tetragonal Al₃Sc₂Ba in P4/mmm
functional: ML-r2SCAN meta-GGA
(ρλ)_max (worst transport axis): 62 ×10⁻¹⁶ Ω m²

monoclinic Ir₂Pt in C2
functional: ML-r2SCAN meta-GGA
(ρλ)_max (worst transport axis): 6.7 ×10⁻¹⁶ Ω m²

trigonal SnBaGe in P3m1
functional: ML-r2SCAN meta-GGA
(ρλ)_max (worst transport axis): 411 ×10⁻¹⁶ Ω m²

tetragonal AlCu₈ in I4/mmm
functional: ML-r2SCAN meta-GGA
(ρλ)_max (worst transport axis): 8.2 ×10⁻¹⁶ Ω m²

Ca2Zn3SbAl4 in P-4m2
functional: ML-r2SCAN meta-GGA
(ρλ)_max (worst transport axis): 101 ×10⁻¹⁶ Ω m²

tetragonal Ir₂NbTaEr in I4̄m2
functional: ML-r2SCAN meta-GGA
(ρλ)_max (worst transport axis): 17.3 ×10⁻¹⁶ Ω m²

monoclinic Ca₅Ge₅Si₂ in C2/m
functional: ML-r2SCAN meta-GGA
(ρλ)_max (worst transport axis): 59 ×10⁻¹⁶ Ω m²

tetragonal MgCa₄Ba in P4/mmm
functional: ML-r2SCAN meta-GGA
(ρλ)_max (worst transport axis): 44.4 ×10⁻¹⁶ Ω m²

Y12Zn13Cu6Rh9 in P4/mmm
functional: ML-r2SCAN meta-GGA
(ρλ)_max (worst transport axis): 36.9 ×10⁻¹⁶ Ω m²

Mg2Co2Ni15Ag in P63/mcm
functional: ML-r2SCAN meta-GGA
(ρλ)_max (worst transport axis): 13.0 ×10⁻¹⁶ Ω m²

trigonal In₂MgGe₂ in P3̄m1
functional: ML-r2SCAN meta-GGA
(ρλ)_max (worst transport axis): 41.8 ×10⁻¹⁶ Ω m²

Y8GeP3As4 in R-3m
functional: ML-r2SCAN+rVV10
(ρλ)_max (worst transport axis): 42.8 ×10⁻¹⁶ Ω m²

tetragonal LaAlZr₆ in P4/mmm
functional: ML-r2SCAN meta-GGA
(ρλ)_max (worst transport axis): 18.2 ×10⁻¹⁶ Ω m²

orthorhombic AlCuEr in Pnma
functional: ML-r2SCAN meta-GGA
(ρλ)_max (worst transport axis): 23.3 ×10⁻¹⁶ Ω m²

orthorhombic Au₁₂Pt₃Pd₂La₄Ba₄ in Ima2
functional: ML-r2SCAN meta-GGA
(ρλ)_max (worst transport axis): 46.4 ×10⁻¹⁶ Ω m²

orthorhombic VMnSi in Pnma
functional: ML-r2SCAN meta-GGA
(ρλ)_max (worst transport axis): 46.9 ×10⁻¹⁶ Ω m²

tetragonal IrFe₂Mn in I4/mmm
functional: ML-r2SCAN meta-GGA
(ρλ)_max (worst transport axis): 12.3 ×10⁻¹⁶ Ω m²

tetragonal Sn₄AlPt₁₅ in P4/mmm
functional: ML-r2SCAN meta-GGA
(ρλ)_max (worst transport axis): 56 ×10⁻¹⁶ Ω m²

La2RhAg in Pmn21
functional: ML-r2SCAN meta-GGA
(ρλ)_max (worst transport axis): 28.2 ×10⁻¹⁶ Ω m²

hexagonal Mg₃NaB in P6/mmm
functional: ML-r2SCAN meta-GGA
(ρλ)_max (worst transport axis): 27.6 ×10⁻¹⁶ Ω m²

rhombohedral ordered Ba₀.₅Sr₀.₅CaLaSi₄ in R3̄m
functional: ML-r2SCAN meta-GGA
(ρλ)_max (worst transport axis): 74 ×10⁻¹⁶ Ω m²

orthorhombic Au₂Rh₂Ca₇ in Imm2
functional: ML-r2SCAN meta-GGA
(ρλ)_max (worst transport axis): 42.1 ×10⁻¹⁶ Ω m²

orthorhombic Y₅Nb₃CuB₄W in C222₁
functional: ML-r2SCAN meta-GGA
(ρλ)_max (worst transport axis): 40.2 ×10⁻¹⁶ Ω m²

monoclinic TmHfIn₂PoIr₂ in C2/m
functional: ML-r2SCAN meta-GGA
(ρλ)_max (worst transport axis): 46.8 ×10⁻¹⁶ Ω m²